Neural-network predictions for materials that may not exist (not first-principles results).

ZrNi5P2 (space group Immm, no. 71) | ML-r²SCAN | predicted bandgap: 0.00 eV
Sr3Al3NbSi2O14 (space group P321), La on Sr's site | ML-r2SCAN with HSE06 band edges (remark: further charges may be stable) | E(+1/0) - E_VBM: 4.44 eV
RuSrNiIr (space group Pmmm) | ML-r²SCAN | plasma frequency ω_p: 4.96 eV
Mg3PtSi4P8(101) surface (space group P-4, no. 81) | ML-r²SCAN | valence band maximum below the vacuum level: 5.11 eV
BaCoSe2 (space group Cmcm), I on Se's site | ML-r2SCAN+rVV10 with HSE06 band edges (remark: further charges may be stable) | E(+1/0) - E_VBM: 1.51 eV
C14H12ClNO2S (space group P-1) | ML-r²SCAN | r2SCAN-calculated ε_inf: 2.99
Li3Ca9Re3MoN16 (space group P-1), interstitial Re | ML-r2SCAN with HSE06 band edges (remark: further charges may be stable) | E(+1/0) - E_VBM: 2.04 eV
1L PbI2 in contact with 1T-TaSe2 | ML-r2SCAN+rVV10 with HSE06 band edges (remark: this method failed a lab check) | n-type barrier height: 0.73 eV